formula, functional, remark, Young's modulus of elasticity [GPa]
"amorphous indium germanium silicon oxide (Ge/(In+Ge+Si) = 0.22, Si/(In+Ge+Si) = 0.21)", ML-r2SCAN+rVV10, a learned potential made the glass, 89
a-IGTO (Sn:Ga:In = 89:8:3), ML-r2SCAN+rVV10, a learned potential made the glass, 129
"a-Si-Se-As (39 at.% Se and 16 at.% As, balance Si)", ML-r2SCAN+rVV10, a learned potential made the glass, 32.4
"a-Te-Y (23 at.% Y, balance Te)", ML-r2SCAN+rVV10, a learned potential made the glass, 26.7
"amorphous lanthanum zirconium tantalum oxide (Zr/(La+Zr+Ta) = 0.29, Ta/(La+Zr+Ta) = 0.04)", ML-r2SCAN+rVV10, a learned potential made the glass, 93
amorphous Sb57Ge6Ag37, ML-r2SCAN+rVV10, a learned potential made the glass, 41.1
a-IGZO (In:Ga:Zn = 90:6:4), ML-r2SCAN+rVV10, a learned potential made the glass, 109
"a-B-P-W-Co (14 at.% P, 11 at.% W and 10 at.% Co, balance B)", ML-r2SCAN meta-GGA, a learned potential made the glass; the modulus is about 15% above a fully relaxed glass's, 214
"amorphous hafnium tellurium germanium tungsten oxide (Te/(Hf+Te+Ge+W) = 0.2, Ge/(Hf+Te+Ge+W) = 0.15, W/(Hf+Te+Ge+W) = 0.11)", ML-r2SCAN+rVV10, a learned potential made the glass, 85
"a-Ge-Te-Se (33 at.% Te and 13 at.% Se, balance Ge)", ML-r2SCAN+rVV10, a learned potential made the glass, 33.2
amorphous hafnium tantalum oxide (Ta/(Hf+Ta) = 0.35), ML-r2SCAN+rVV10, a learned potential made the glass, 131
amorphous Si88Fe12 oxynitride with 43% N, ML-r2SCAN+rVV10, a learned potential made the glass, 143
"a-Te-Se-Zr (35 at.% Se and 28 at.% Zr, balance Te)", ML-r2SCAN+rVV10, a learned potential made the glass, 30.8
"a-SiAlYON (24.4 at.% Si, 6.3 at.% Al, 6.3 at.% Y, 53.5 at.% O and 9.4 at.% N)", ML-r2SCAN+rVV10, a learned potential made the glass, 103
"amorphous indium silicon zinc oxide (Zn/(In+Si+Zn) = 0.21, Si/(In+Si+Zn) = 0.2)", ML-r2SCAN+rVV10, a learned potential made the glass, 97
"amorphous gallium germanium tungsten oxide (Ge/(Ga+Ge+W) = 0.34, W/(Ga+Ge+W) = 0.25)", ML-r2SCAN+rVV10, a learned potential made the glass, 49.7
"amorphous magnesium boron silicon oxide (B/(Mg+B+Si) = 0.36, Si/(Mg+B+Si) = 0.11)", ML-r2SCAN+rVV10, a learned potential made the glass, 92
"amorphous titanium boron lanthanum oxide (B/(Ti+B+La) = 0.24, La/(Ti+B+La) = 0.18)", ML-r2SCAN+rVV10, a learned potential made the glass, 96
"a-Ni-Si-O (32 at.% Si and 14 at.% O, balance Ni, 2.538 g/cc)", ML-r2SCAN+rVV10, a learned potential made the glass, 158
"a-Cu-Si-B (35 at.% Si and 28 at.% B, balance Cu)", ML-r2SCAN meta-GGA, a learned potential made the glass; the modulus is about 15% above a fully relaxed glass's, 112
"a-S-Se-Ge (31 at.% Se and 11 at.% Ge, balance S)", ML-r2SCAN+rVV10, a learned potential made the glass, 10.8
"amorphous aluminum boron silicon tantalum oxide (B/(Al+B+Si+Ta) = 0.26, Si/(Al+B+Si+Ta) = 0.25, Ta/(Al+B+Si+Ta) = 0.1)", ML-r2SCAN+rVV10, a learned potential made the glass, 74
"amorphous lanthanum bismuth zirconium silicon oxide (Bi/(La+Bi+Zr+Si) = 0.17, Zr/(La+Bi+Zr+Si) = 0.16, Si/(La+Bi+Zr+Si) = 0.09)", ML-r2SCAN+rVV10, a learned potential made the glass, 76
amorphous Nb83Al17 oxide, ML-r2SCAN+rVV10, a learned potential made the glass, 70
"Ni-Co-Ta metallic glass (40 at.% Co and 17 at.% Ta, balance Ni)", ML-r2SCAN meta-GGA, a learned potential made the glass; the modulus is about 15% above a fully relaxed glass's, 154
"a-Co-B-C (36 at.% B and 5 at.% C, balance Co)", ML-r2SCAN meta-GGA, a learned potential made the glass; the modulus is about 15% above a fully relaxed glass's, 220
amorphous As34Lu21Ge14Se31, ML-r2SCAN+rVV10, a learned potential made the glass, 41.9
"a-Ti-Si-Ge (37 at.% Si and 24 at.% Ge, balance Ti)", ML-r2SCAN+rVV10, a learned potential made the glass, 129
"Hf-Ge-In metallic glass (37 at.% Ge and 23 at.% In, balance Hf)", ML-r2SCAN+rVV10, a learned potential made the glass, 86
"amorphous tin gallium silicon oxide (Ga/(Sn+Ga+Si) = 0.45, Si/(Sn+Ga+Si) = 0.1)", ML-r2SCAN+rVV10, a learned potential made the glass, 121
"a-Se-As-S-Zr (18 at.% As, 17 at.% S and 16 at.% Zr, balance Se)", ML-r2SCAN+rVV10, a learned potential made the glass, 22.4
amorphous Co47Si26Y16W11 oxide, ML-r2SCAN+rVV10, a learned potential made the glass, 76